rhombohedral TiY2BaO6 (R3)
functional: ML-r²SCAN + SOC
conduction-band spin splitting Δ_c: 7 meV

trigonal Sn2MgCs3F9 (P-3m1)
functional: ML-r²SCAN + SOC
conduction-band spin splitting Δ_c: 0 meV

Li4ScNbO6 (C2)
functional: ML-r²SCAN + SOC
conduction-band spin splitting Δ_c: 0 meV

orthorhombic Ag2GaIn3ZnSe7 (F222)
functional: ML-r²SCAN + SOC
conduction-band spin splitting Δ_c: 0 meV